Approximate values: calculated results with some random noise added.

With approximate HSE06 hybrid DFT, the interface segregation energy with respect to a bulk-like site in Si0.75Ge0.25 for the Si0.75Ge0.25/Si(110) heterostructure with an interfacial Ge or Si atom replaced by Pb (1.19 x 10^14 cm^-2) (remark: the alloy is an ordered stand-in) is about -0.09 eV.
Turning to As- or P-site N at the In0.5Al0.5As-on-InP(001) interface (1.43 x 10^14 cm^-2), the approximate r2SCAN meta-GGA interface segregation energy with respect to a bulk-like site in InP amounts to about -0.34 eV.
The approximate r2SCAN meta-GGA value of the E_seg (from bulk Ge) for Pb in place of Ge or Si at the interface of Ge on Si0.25Ge0.75(001) (1.59×10¹⁴ per cm²) (remark: the alloy is an ordered stand-in) is -0.04 eV.
The approximate HSE06 hybrid DFT prediction for the E_seg (from bulk Si) of the Si/Si0.75Ge0.25(001) heterostructure with Sn replacing an interfacial Ge or Si atom (1.66 x 10^14 cm^-2) (remark: the alloy is an ordered stand-in) is about -0.1 eV.
For an interstitial copper atom at the interface of Al0.5Ga0.5As grown on (001)-oriented GaAs (1.56 x 10^14 cm^-2), approximate HSE06 hybrid DFT gives the interface segregation energy with respect to a bulk-like site in Al0.5Ga0.5As as about 0.03 eV.
Going by approximate r2SCAN meta-GGA, the interface segregation energy with respect to a bulk-like site in GaN for O in place of N at the interface of Al0.25Ga0.75N on GaN(0001) (2.85×10¹⁴ per cm²) should be -0.04 eV.
Approximate HSE06 hybrid DFT puts the E_seg (from bulk Si) for the Si0.5Ge0.5/Si(111) heterostructure with an interfacial Ge or Si atom replaced by Ga (1.95 x 10^14 cm^-2) (remark: the alloy is an ordered stand-in) at -0.33 eV.
Note on an interstitial chlorine atom at the interface of AlN grown on (0001)-oriented GaN (2.85 x 10^14 cm^-2): interface segregation energy with respect to a bulk-like site in GaN with approximate HSE06 hybrid DFT is -0.19 eV.
The E_seg (from bulk Si) obtained with approximate HSE06 hybrid DFT for the Si0.5Ge0.5/Si(001) heterostructure with an interfacial Ge or Si atom replaced by Pb (1.69 x 10^14 cm^-2) (remark: the alloy is an ordered stand-in) is about -0.05 eV.
At the approximate r2SCAN meta-GGA level, the interface segregation energy with respect to a bulk-like site in GaAs for an interstitial hydrogen atom at the interface of Al0.25Ga0.75As grown on (001)-oriented GaAs (0.78 x 10^14 cm^-2) is 0.0 eV.
Q: What is the approximate HSE06 hybrid DFT E_seg (from bulk Ge) for substitutional Te on Ge or Si sites at the Ge/Si0.25Ge0.75(001) interface (1.59 x 10^14 cm^-2) (remark: the alloy is an ordered stand-in)? A: about -0.15 eV.
The value we adopt for the approximate r2SCAN meta-GGA interface segregation energy with respect to a bulk-like site in GaAs of the Al0.25Ga0.75As/GaAs(001) heterostructure with an interfacial As atom replaced by P (0.78 x 10^14 cm^-2) is about 0.01 eV.
For the interface segregation energy with respect to a bulk-like site in In0.25Ga0.75As for Ga- or In-site Sn at the In0.25Ga0.75As-on-GaAs(001) interface (1.56 x 10^14 cm^-2), the approximate r2SCAN meta-GGA value is 0.10 eV.
The short answer is that the approximate r2SCAN meta-GGA interface segregation energy with respect to a bulk-like site in Si0.5Ge0.5 for Se in place of Ge or Si at the interface of Si0.5Ge0.5 on Ge(001) (1.55×10¹⁴ per cm²) (remark: the alloy is an ordered stand-in) is 0.0 eV.
What does approximate r2SCAN meta-GGA give for the E_seg (from bulk Ge) of Zn in place of Ge or Si at the interface of Ge on Si(001) (1.69×10¹⁴ per cm²)? 0.06 eV.
Checked the approximate HSE06 hybrid DFT interface segregation energy with respect to a bulk-like site in GaN for Al- or Ga-site Fe at the AlN-on-GaN(0001) interface (2.85 x 10^14 cm^-2) and got about -0.04 eV.
Note that the approximate HSE06 hybrid DFT E_seg (from bulk Ge) for phosphorus occupying Ge or Si lattice sites at the interface of germanium on (110)-oriented silicon (1.59 x 10^14 cm^-2) is -0.05 eV.
Approximate r2SCAN meta-GGA predicts the interface segregation energy with respect to a bulk-like site in Al0.5Ga0.5As for an interstitial fluorine atom at the interface of Al0.5Ga0.5As grown on (001)-oriented GaAs (0.78 x 10^14 cm^-2) to be 0.0 eV.
